Machine-learning estimates for known or invented materials

TbAl3Co3Au6O21 (space group Imm2) was studied in ML-r2SCAN shifted to the HSE06 gap, where its Abbe number equals 8.7. Within ML-r2SCAN+rVV10 shifted to the HSE06 gap, monoclinic KGaS3 (space group P21/c, No. 14) is found to have a Abbe number of 18.8. monoclinic RbLuSiO4 (space group P21/m, No. 11) was studied in ML-r2SCAN shifted to the HSE06 gap, where its Abbe number equals 64. monoclinic MgWF5 (space group P21/c, No. 14) was studied in ML-r2SCAN+U shifted to the HSE06 gap, where its Abbe number equals 55.5. trigonal LuSiAlO5 (space group P31, No. 144) was studied in ML-r2SCAN shifted to the HSE06 gap, where its Abbe number equals 70. monoclinic P6H6N2O4 (space group C2/c, No. 15) was studied in ML-r2SCAN+rVV10 shifted to the HSE06 gap, where its Abbe number equals 24.2. orthorhombic NaTiPO4 (space group Pnma, No. 62) was studied in ML-r2SCAN+U shifted to the HSE06 gap, where its Abbe number equals 24.6. orthorhombic AsAgSO4 (space group I212121, No. 24) was studied in ML-r2SCAN shifted to the HSE06 gap, where its Abbe number equals 31.7. Within ML-r2SCAN shifted to the HSE06 gap, triclinic BaZn2(PO4)2 (space group P-1, No. 2) is found to have a Abbe number of 70. Within ML-r2SCAN+rVV10 shifted to the HSE06 gap, monoclinic Li5AgS3 (space group C2/c, No. 15) is found to have a Abbe number of 17.8. orthorhombic TlMgAsO4·6H2O (space group Pmn21, No. 31) was studied in ML-r2SCAN+rVV10 shifted to the HSE06 gap, where its Abbe number equals 47.4. orthorhombic Bi2CrO4 (space group Pnma, No. 62) was studied in ML-r2SCAN+U shifted to the HSE06 gap, where its Abbe number equals 9.7. Within ML-r2SCAN+rVV10 shifted to the HSE06 gap, HgC4N3H5Cl2 (space group P21/m) is found to have a Abbe number of 24.9. trigonal LiTlReCl6 (space group P-31c, No. 163) was studied in ML-r2SCAN+rVV10 shifted to the HSE06 gap, where its Abbe number equals 12.7. Within ML-r2SCAN+rVV10 shifted to the HSE06 gap, CuAlI2F2 (space group C2) is found to have a Abbe number of 25.1. Within ML-r2SCAN shifted to the HSE06 gap, RaSeO3 (space group Pnma) is found to have a Abbe number of 41.4.